Estimated by a model fitted to DFT

formula; symmetry; case; method; result
monoclinic HfO2; P21/c; one Be atom in place of a host Hf atom with a single Sn atom replacing Hf as its nearest neighbour; ML-HSE06; binding energy of the complex formed via Be_Hf(+2) + Sn_Hf(0) → Be_Hf–Sn_Hf(+2) 0.38 eV
β-Ga2O3; -; complex of the K interstitial and substitutional Ta on the Ga site at nearest-neighbour separation; ML-HSE06; reaction energy gain for Ta_Ga(0) + K_i(+1) → Ta_Ga–K_i(+1) 0.12 eV
3C-SiC; F-43m; nearest-neighbour pair of Pt occupying one Si site and one Cr atom in an interstitial position; surrogate HSE06; association energy for Pt_Si(0) + Cr_i(+1) → Pt_Si–Cr_i(+1) 2.16 eV
c-BN; -; complex of Cu on the B site and interstitial H; estimated HSE06; equilibrium binding energy at mid-gap 3.2 eV
zircon-type HfSiO4; -; Ni_Si substitutional defect directly beside Be substituting for Hf; estimated HSE06; charge-neutral pair binding energy 1.78 eV
wurtzite ZnO; P63mc; copper substituting for zinc paired with tellurium replacing an oxygen atom; surrogate HSE06; E_B (neutral) 0.57 eV
2H-WS2; -; nearest-neighbor pair of an extra, interstitial H atom and a F_i interstitial; ML-estimated HSE06; binding energy (positive if they attract) (F_i(-1) + H_i(+1) → F_i–H_i(0)) 1.09 eV
bixbyite In2O3; Ia-3; Re on In's site next to a vacancy of In; ML-predicted HSE06; binding energy (positive if they attract) (Re_In(+3) + v_In(-3) → Re_In–v_In(0)) 3.84 eV
In0.5Ga0.5As, with In and Ga in alternate (001) planes (the real alloy is mostly random); -; As monovacancy as a nearest neighbour of an empty Ga lattice site; surrogate HSE06; binding energy with pair and constituents neutral 2.23 eV
α-Al2O3; R-3c; substitutional Mg on the Al site paired with Ta occupying one Al site at nearest-neighbour distance; surrogate HSE06; stabilization energy of the pair in Mg_Al(-1) + Ta_Al(-1) → Mg_Al–Ta_Al(-2) -0.23 eV
wurtzite GaN; -; one I atom in place of a host N atom with Y occupying one Ga site as its nearest neighbour; surrogate HSE06; binding energy of the pair in charge state 0 0.17 eV
β-Si3N4; -; Br on N's site next to C on Si's site; ML-estimated HSE06; binding energy (positive if they attract) (Br_N(0) + C_Si(0) → Br_N–C_Si(0)) 3.35 eV
HfZrO4; Pc; vacant Zr site directly beside the Al-on-Hf substitution, an ordered alloy; ML-HSE06; binding energy in the neutral charge state 1.06 eV
diamond; -; first-neighbour pair formed by Li at an interstitial site and Fe on the C sublattice; estimated HSE06; binding energy for all-neutral constituents 3.9 eV
quartz-type GeO2; -; C on the O sublattice as a nearest neighbour of one Si atom in place of a host Ge atom; estimated HSE06; binding energy (attraction positive) for C_O(0) + Si_Ge(0) → C_O–Si_Ge(0) -0.4 eV
alpha-CaF2; -; nearest-neighbor pair of Sc on the Ca site and Mg replacing a Ca atom; estimated HSE06; binding energy of the neutral pair 0.18 eV
sphalerite ZnTe; -; complex of a Cl_Te substitution and a fluorine atom at an interstitial site; ML-HSE06; neutral complex dissociation energy 2.86 eV
rutile TiO2; -; Ti vacancy next to a single Mn atom replacing Ti; ML-HSE06; binding energy (positive if they attract) (Mn_Ti(0) + v_Ti(-4) → Mn_Ti–v_Ti(-4)) 0.11 eV
rhombohedral LaAlO3; R-3c; arsenic atom occupying an aluminum site paired with nitrogen substituting for oxygen; estimated HSE06; fixed-charge binding energy (q = +5) -0.84 eV
wurtzite AlN; -; single Mn atom replacing Al paired with substitutional Nb on the Al site at nearest-neighbour distance; surrogate HSE06; stabilization energy of the pair in Mn_Al(0) + Nb_Al(+2) → Mn_Al–Nb_Al(+2) 0.21 eV
ceria (CeO2); Fm-3m; Al on Ce's site next to Ga on Ce's site; ML-estimated HSE06; binding energy for all-neutral constituents 1.02 eV
zinc-blende GaSb; -; Fe on Ga's site next to Se on Sb's site; estimated HSE06; complex binding energy with E_F at mid-gap 0.54 eV
alpha-SnO; P4/nmm; Zn_Sn-C_i pair; ML-estimated HSE06; binding energy with pair and constituents neutral 2.02 eV
α-quartz SiO2; -; nearest-neighbor pair of Sn in place of one Si atom and substitutional Ga on the Si sublattice; ML-predicted HSE06; binding energy of the pair in charge state -1 -0.05 eV
wurtzite BeO; -; vacancy on the O sublattice paired with substitutional Hf on the Be site at nearest-neighbour distance; surrogate HSE06; binding energy of the pair in charge state +1 3.35 eV
hexagonal La2O3; -; N on O's site next to Si on La's site; surrogate HSE06; pair binding energy at total charge -2 0.38 eV
zinc-blende ZnSe; -; Cl-on-Se substitution paired with the C-on-Se substitution at nearest-neighbour distance; ML-predicted HSE06; energy lowering upon pairing, C_Se(-2) + Cl_Se(+1) → C_Se–Cl_Se(-1) 0.86 eV
orthorhombic Si2N2O; -; O replacing a N atom paired with a Re atom occupying a Si site; ML-HSE06; binding energy at E_F = the conduction band's bottom 0.14 eV
zinc-blende GaAs; -; Zr at a site normally held by Ga as a nearest neighbour of Li at a site normally held by Ga; surrogate HSE06; binding energy (positive if they attract) (Li_Ga(-1) + Zr_Ga(+1) → Li_Ga–Zr_Ga(0)) 0.41 eV
silicon; -; Pt-on-Si substitution as a nearest neighbour of the K_Si substitutional defect; ML-estimated HSE06; binding energy of the complex formed via K_Si(-1) + Pt_Si(0) → K_Si–Pt_Si(-1) 1.92 eV
bulk 2H-WSe2; -; substitutional tantalum on the tungsten sublattice next to tantalum at a tungsten site; ML-predicted HSE06; Fermi-level-dependent binding energy at the conduction band's bottom -0.56 eV
cubic Y2O3; -; nearest-neighbor pair of magnesium at an yttrium site and aluminum on the yttrium site; surrogate HSE06; energy lowering upon pairing, Al_Y(0) + Mg_Y(0) → Al_Y–Mg_Y(0) 0.56 eV